Approximate values: calculated results with some random noise added.

At the approximate r²SCAN level, the segregation energy relative to bulk silicon for interstitial Li at the GaP/Si(001) interface (0.84 × 10¹⁴ atoms per square centimeter) is 0.0 eV.
For N on O's site next to N on O's site in rutile SnO2 (P42/mnm), the E$_{bind}$ for neutral defects (energy cost of separating the pair) expected from approximate HSE is about -0.22 eV.
Result for the Y$_\text{Al}$-Sc$_\text{Al}$ associate in wurtzite AlN, approximate HSE level, E$_{bind}$ for neutral defects (energy cost of separating the pair): about -0.34 eV.
The entry for β-In$_{0.5}$Al$_{1.5}$O$_3$/β-AlGaO$_3$ on β-Ga$_2$O$_3$(010) records the approximate dielectric-dependent hybrid with spin–orbit coupling conduction band lineup (second layer measured from the first layer) as about 0.23 eV.
At the approximate r2SCAN+rVV10 level, the work of separation per unit area for I4/mmm VNi3(101) on P4/mbm Mo3B2(100) is 6.2 J/m^2.
Turning to a MoSeTe/PtTeSe heterobilayer, the approximate r2SCAN+rVV10 with HSE06 band edges conduction band lineup (top layer measured from the bottom layer) amounts to 1.1 eV.
Result for the Vac$_\text{La}$-N$_\text{O}$ associate in rhombohedral LaAlO$_3$, approximate HSE level, metastable trap depth E$_c$ − E$_t$ (2−/3−): about 3.39 eV.
When Sb-doped a-Ti$_{0.50}$Si$_{0.50}$/Si contact sample 10 (dopant on Si site 2, layer 1, coordination: 2 Ti + 2 Si) is treated with approximate HSE06 (VASP, unrelaxed, k points: 2, spin orbit: False), the electron barrier height shift is -0.4 eV.
Approximate r²SCAN puts the solute partitioning energy from germanium into Si$_{0.5}$Ge$_{0.5}$ for Si$_{0.5}$Ge$_{0.5}$ on Ge(001) with a substitutional Al impurity (Ge or Si site) at the interface (1.55 × 10¹⁴ atoms per square centimeter) (remark: the alloy is an ordered stand-in) at 0.21 eV.
Our approximate r2SCAN+rVV10 with HSE06 band edges estimate of the conduction band lineup (film measured from the substrate) for Pm$\bar{3}$m LaAlO$_3$(110) covered by Fm$\bar{3}$m PbTe(110) is about -1.28 eV.
Q: What is the approximate r2SCAN+rVV10 with HSE06 band edges valence band lineup (bottom layer measured from the top layer) for a BiClTe/GaSe heterobilayer (remark: this method failed a lab check: barrier for holes)? A: about -0.3 eV.
Density functional theory with approximate HSE puts the ΔE$_m$ ([0 1 0] direction) for Ta migration by the interstitial mechanism in YF3 (Pnma, orthorhombic, charge +5) (remark: The lowest form's or the saddle's largest moves, in the smaller cell and then in HSE06, add up to over 0.8 Å, so HSE06's value is less sure) at 1.8 eV.
Density functional theory with approximate r2SCAN+rVV10 with HSE06 band edges puts the conduction band lineup (film measured from the substrate) for R$\bar{3}$m Ba$_2$NF(10$\bar{1}$4) covered by Cc Ga$_2$Se$_3$(010) at about -0.4 eV.
Going by approximate HSE, the E$_{bind}$ for neutral defects (energy cost of separating the pair) for the Vac$_\text{Si}$-Sn$_\text{Si}$ associate in α-quartz SiO$_2$ (remark: Sn_Si–v_Si(0) may not be converged; Sn_Si–v_Si can rearrange into a lower defect) should be 1.65 eV.
